# Properties predicted by machine learning

[ML-r2SCAN, quasi-harmonic to first order] UTaC₂ in No. 166: mean linear thermal expansion coefficient at 300 K from r2SCAN = 5.3 10⁻⁶/K
[ML-r2SCAN, quasi-harmonic to first order] Hf6Ti3Ge2B4 in R-3m: mean linear thermal expansion coefficient at 300 K from r2SCAN = 7.2 10⁻⁶/K
[ML-r2SCAN, quasi-harmonic to first order] Cu₂Ag₆Pt₃Si₂ in No. 215: mean linear thermal expansion coefficient at 300 K from r2SCAN = 16.5 10⁻⁶/K
[ML-r2SCAN, quasi-harmonic to first order] YNiIn₄ in No. 63: mean linear thermal expansion coefficient at 300 K from r2SCAN = 15.6 10⁻⁶/K
[ML-DFT-r2SCAN] ordered Ga₀.₈₇₅Al₀.₁₂₅P in No. 216: orientation-averaged linear expansion coefficient α(300 K) = 5.0 10⁻⁶/K
[ML-r2SCAN, quasi-harmonic to first order] Y2MgCu9 in R-3m: mean linear thermal expansion coefficient at 300 K from r2SCAN = 15.3 10⁻⁶/K
[ML-r2SCAN, quasi-harmonic to first order] C₁₂H₃₀Cl₂N₂NiO₆ in No. 2: mean linear thermal expansion coefficient at 300 K from r2SCAN = 24.1 10⁻⁶/K
[ML-r2SCAN, quasi-harmonic to first order] Sr₅Nb₃AgAu₃ in No. 28: mean linear thermal expansion coefficient at 300 K from r2SCAN = 13.4 10⁻⁶/K
[ML-DFT-r2SCAN] orthorhombic bismuth metasilicate in No. 36: orientation-averaged linear expansion coefficient α(300 K) = 8.7 10⁻⁶/K
[ML-DFT-r2SCAN] Sr₃In₂N₄ in No. 52: orientation-averaged linear expansion coefficient α(300 K) = 10.8 10⁻⁶/K
[ML-r2SCAN, quasi-harmonic to first order] GdOF in P-1: mean linear thermal expansion coefficient at 300 K from r2SCAN = 10.0 10⁻⁶/K
[ML-DFT-r2SCAN] BaIr2Co2 in I4/mmm: orientation-averaged linear expansion coefficient α(300 K) = 10.3 10⁻⁶/K